## NaScO2 (space group I-42d), temperature: 300
ML-r2SCAN results
mean lattice thermal conductivity with one isotope of each element at 300 K by the Boltzmann equation in r2SCAN: 9.3 W/(m K)

## Cu10MgO26P6 (space group #2)
ML-r2SCAN results
mean lattice thermal conductivity with one isotope of each element at 300 K by the Boltzmann equation in r2SCAN: 1.66 W/(m K)

## ordered Hg0.75Zn0.25S (space group #159), temperature: 300
ML-r2SCAN+rVV10 results
mean lattice thermal conductivity with one isotope of each element at 300 K by the Boltzmann equation in r2SCAN: 0.57 W/(m K)

## ScTe3Y (space group #62), at a temperature of 300 K
ML-r2SCAN+rVV10 results
isotopically pure lattice thermal conductivity: 1.23 W/(m K)

## SiTe4Ti (space group #36)
ML-r2SCAN+rVV10 results
mean lattice thermal conductivity with one isotope of each element at 300 K by the Boltzmann equation in r2SCAN: 4.3 W/(m K)

## Ca2Cs2O3 (space group #199), temperature: 300
ML-r2SCAN results
mean lattice thermal conductivity with one isotope of each element at 300 K by the Boltzmann equation in r2SCAN: 1.36 W/(m K)

## La2Tl3Fe5Cu3F30 (space group P-1), at 300 K
ML-r2SCAN+U results
isotopically pure lattice thermal conductivity: 0.76 W/(m K)

## Cs4Sr3H12Ir (space group P43212), at 300 K
ML-r2SCAN results
isotopically pure lattice thermal conductivity: 1.35 W/(m K)

## GdO4YZn (space group #74), at a temperature of 300 K
ML-r2SCAN results
isotopically pure lattice thermal conductivity: 6.4 W/(m K)

## F10Gd3Rb (space group #8), at a temperature of 300 K
ML-r2SCAN results
isotopically pure lattice thermal conductivity: 1.71 W/(m K)

## InO6ReSr (space group #163)
ML-r2SCAN results
mean lattice thermal conductivity with one isotope of each element at 300 K by the Boltzmann equation in r2SCAN: 3.05 W/(m K)

## CaCs6Pb10Pt (space group #127), temperature: 300
ML-r2SCAN results
mean lattice thermal conductivity with one isotope of each element at 300 K by the Boltzmann equation in r2SCAN: 0.252 W/(m K)

## SrGe2As2 (space group P42mc), at 300 K
ML-r2SCAN+rVV10 results
isotopically pure lattice thermal conductivity: 1.35 W/(m K)

## As7Ba8Cl7Mg6 (space group #39), at a temperature of 300 K
ML-r2SCAN+rVV10 results
isotopically pure lattice thermal conductivity: 1.46 W/(m K)

## Ba3P4ScY (space group #142), at a temperature of 300 K
ML-r2SCAN results
isotopically pure lattice thermal conductivity: 1.25 W/(m K)

## ordered PbAs1.5P0.5 (space group #19), temperature: 300
ML-r2SCAN results
mean lattice thermal conductivity with one isotope of each element at 300 K by the Boltzmann equation in r2SCAN: 0.98 W/(m K)

## CoMg6MnO8 (space group #123), at a temperature of 300 K
ML-r2SCAN+U results
isotopically pure lattice thermal conductivity: 27.4 W/(m K)

## FeNiO5Sb (space group #1), at a temperature of 300 K
ML-r2SCAN+U results
isotopically pure lattice thermal conductivity: 9.3 W/(m K)

## BaLaO5Sb (space group #14)
ML-r2SCAN results
mean lattice thermal conductivity with one isotope of each element at 300 K by the Boltzmann equation in r2SCAN: 2.31 W/(m K)

## As4Ba4InO18V (space group #15), at a temperature of 300 K
ML-r2SCAN+U results
isotopically pure lattice thermal conductivity: 0.99 W/(m K)

## BeMg2S3 (space group #44), at a temperature of 300 K
ML-r2SCAN results
isotopically pure lattice thermal conductivity: 20.5 W/(m K)

## AgInMgSe3 (space group #8)
ML-r2SCAN+rVV10 results
mean lattice thermal conductivity with one isotope of each element at 300 K by the Boltzmann equation in r2SCAN: 1.15 W/(m K)

## Cl9Mo2Rb3 (space group #194), at a temperature of 300 K
ML-r2SCAN+U+rVV10 results
isotopically pure lattice thermal conductivity: 0.47 W/(m K)

## Tm6WO12 (space group R-3), at 300 K
ML-r2SCAN results
isotopically pure lattice thermal conductivity: 4.3 W/(m K)